Estimated by a model fitted to DFT

We ran ML-hybrid DFT (HSE06) on the Mn-Na pair (MnHf–NaHf) in ferroelectric orthorhombic hafnium oxide and found that its pair binding energy for Fermi level at the host's own trapped hole's level (positive if bound) is -0.31 eV.